Rough figures, taken from calculations and perturbed at random

According to approximate HSE06, a nearest-neighbor pair of the oxygen vacancy and substitutional carbon on the oxygen sublattice in monoclinic HfO2 has a binding energy of the pair in charge state -1 of 1.26 eV.
At the approximate HSE06 level, a single C atom replacing O in the first coordination shell of interstitial Cu in α-quartz SiO2 shows an energy lowering upon pairing, C_O(-1) + Cu_i(+1) → C_O–Cu_i(0) of 2.88 eV.
At the approximate HSE06 level, N substituting for O directly beside Ge on the Zr sublattice in m-ZrO2 shows an association energy for Ge_Zr(0) + N_O(+4) → Ge_Zr–N_O(+4) of 2.03 eV.
According to approximate HSE06, the first-neighbour pair formed by P on the Ge sublattice and the O interstitial in SiGe, ordered as zinc blende (the real alloy is random) has a binding energy (positive if they attract) (P_Ge(+1) + O_i(0) → P_Ge–O_i(+1)) of 0.36 eV.